Nb2AuC in P63/mmc | ML-r2SCAN | vm 3.05 km s⁻¹